Q: What does ML-r2SCAN with HSE06's shift give for Se$_{67}$Sb$_{24}$Al$_6$Te$_3$ glass (remark: a learned potential made the glass; this method failed a lab check)?
A: The estimated optical band gap (Tauc) is 1.2 eV.

Task: estimate the ML-r2SCAN with HSE06's shift result for Al$_2$O$_3$-SiO$_2$-B$_2$O$_3$ glass (molar ratio 35.2:59.2:5.6) (remark: a learned potential made the glass; this method failed a lab check).
Answer: estimated optical band gap (Tauc) 6.4 eV